Estimates from a network trained on simulations for known or invented materials (not calculations):

At the ML model of a dielectric-dependent hybrid with spin–orbit coupling level, the junction between β-In$_{0.25}$Ga$_{1.75}$O$_{3}$ and β-Al$_{1.5}$Ga$_{0.5}$O$_{3}$, strained to β-Al$_{2}$O$_{3}$ (001) (remark: this method failed a lab check) shows an electron barrier from β-In$_{0.25}$Ga$_{1.75}$O$_{3}$ into β-Al$_{1.5}$Ga$_{0.5}$O$_{3}$ of 1.67 eV. At the ML-r2SCAN+U level, the (01$\bar{1}$2) SrSnO$_{3}$ surface (R$\bar{3}$) (from the bulk band edges) shows a VBM depth below vacuum of 5.59 eV. According to ML-HSE06 on a learned potential's paths, vacancy-mediated F self-diffusion in CaAgSeF (P4/nmm) (ion charge: 2, path: the easiest) has a migration barrier of 0.96 eV. At the ML-r²SCAN level, Ti$_{3}$Pd$_{3}$Sb$_{2}$As (P4/nmm) shows a bulk modulus of 130 GPa. At the ML-GW (G₀W₀@r2SCAN) level, Sr2MgSi2O7 (P1) shows a predicted band gap of 7.62 eV. At the ML-DD-r2SCANH with spin-orbit coupling level, Sr3CaS8 (I-4) shows a predicted band gap of 3.48 eV. According to ML-r²SCAN, the (102) Y$_{8}$ZnCu$_{3}$NiIr$_{3}$C$_{4}$ surface (P4/mmm) has a work function φ of 3.20 eV. According to ML-r²SCAN, the (116) surface of KCaZn15P2Pd6Au14 (I-4m2) has a work function φ of 4.22 eV. According to ML-r²SCAN, Ga$_{32}$O$_{47}$Te (C2) has a hole effective mass m$_{p}$* of 12.0 mₑ. At the ML-r2SCAN+rVV10 level, amorphous Bi64W36 oxide (remark: a learned potential made the glass) shows a material density of 7.62 g cm⁻³. At the ML-r2SCAN+rVV10 with HSE06 band edges level, a tetragonal TiAlN$_{2}$ (001) [rock salt (100)]/cubic BaS (100) stack (remark: this method failed a lab check) shows a φ$_{Bn}$ of 0.00 eV. According to ML-r²SCAN, Ti5Al8B26 (Imm2) has a predicted band gap of 0.00 eV. At the ML-r²SCAN level, the (21$\bar{3}$4) Bi$_{6}$SeO$_{12}$ surface (R$\bar{3}$) (from the bulk band edges) shows a VBM depth below vacuum of 5.49 eV. At the ML-r²SCAN level, an isolated Ru solute atom in W (Pm$\bar{3}$n) shows a heat of solution with respect to the pure elemental solute of 0.11 eV. At the ML-r2SCAN+rVV10 level, the NiSi$_{2}$ (110)–WS$_{2}$ monolayer interface shows an unrelaxed work of separation W$_{sep}$ of 0.36 J m⁻². According to ML-r²SCAN, SnZrAl (P4/nmm) has a predicted band gap of 0.00 eV. At the ML-r2SCAN+U+rVV10 and HSE06 level, (VO)2F4·3H2O (C2/c) shows a static k value of 5.82. According to ML-r2SCAN with HSE06 band edges, the point defect V$_{Y}$ in YTaO$_{4}$ (P2/c) (under the most favorable growth conditions for the defect) (remark: further charges may be stable) has an E$_{form}$ (E$_{F}$ at midgap) of 2.19 eV. At the ML-r²SCAN level, non-crystalline SnO$_{2}$–Ta$_{2}$O$_{5}$–ZnO (70.5 mol% SnO$_{2}$, 15.6 mol% Ta$_{2}$O$_{5}$, 13.9 mol% ZnO) (remark: a learned potential made the glass) shows a static relative permittivity of 15.8. According to ML-HSE06, YSbHSe2O7 (P21/m) has a high-frequency relative permittivity of 3.62. According to ML-r2SCAN+rVV10, a zircon-type TaBO$_{4}$ (100)/orthorhombic Pd$_{7}$Se$_{4}$ (010) junction (remark: this method failed a lab check) has an interfacial work of separation of 0.92 J m⁻². At the ML-HSE06 level, Cs2MnPdCl6 (I4/mmm) shows a high-frequency relative permittivity of 4.22. According to ML-r2SCAN+U, Na2MgCr2BiO8 (C2) (at 300 K) has an isotopically pure lattice thermal conductivity of 2.97 W/(m·K). At the ML model of a dielectric-dependent hybrid with spin–orbit coupling level, the junction between AgSbO$_{3}$ and PbTiO$_{3}$, strained to SrTiO$_{3}$ (001) (remark: this method failed a lab check) shows a hole barrier from AgSbO$_{3}$ into PbTiO$_{3}$ of -0.53 eV. At the ML-r2SCAN+rVV10 level, Ag$_{2}$CuSeO$_{4}$ (P$\bar{1}$) shows a hole effective mass m$_{p}$* of 3.5 mₑ. At the ML-BEEF-vdW, on RPBE's structures level, the (20$\bar{1}$) Y$_{4}$AlTe$_{3}$ surface (C2/m) shows an adsorption energy ΔE_H calculated with the BEEF-vdW functional of -0.26 eV. According to ML-r2SCAN+rVV10, CaCuScTe$_{3}$ (Pnma) has a conduction-band effective mass of 0.67 mₑ. According to ML-r2SCAN+rVV10, a tetragonal Ba$_{2}$ZnN$_{2}$ (001)/vacancy-ordered double perovskite Cs$_{2}$ZrCl$_{6}$ (100) junction (remark: this method failed a lab check) has an interfacial work of separation of 0.23 J m⁻². According to ML-r²SCAN, the (110) ordered LiIn$_{0.5}$Ga$_{0.5}$TeSe surface (P1) has a surface energy γ of 0.37 J m⁻². According to ML-HSE06, the (01$\bar{1}$8) Bi$_{25}$FeO$_{39}$ surface (R3) (from the bulk band edges) has a VBM depth below vacuum of 5.55 eV. At the ML-r2SCAN+rVV10 level, non-crystalline ZnO–Al$_{2}$O$_{3}$ (78 mol% ZnO, 22 mol% Al$_{2}$O$_{3}$) (remark: a learned potential made the glass) shows a per-atom formation energy of -2.23 eV/atom. At the ML-r²SCAN level, non-crystalline Si$_{0.95}$Sc$_{0.05}$O$_{1.05}$N$_{0.62}$ (remark: a learned potential made the glass) shows a ΔE$_{form}$ of -2.15 eV/atom.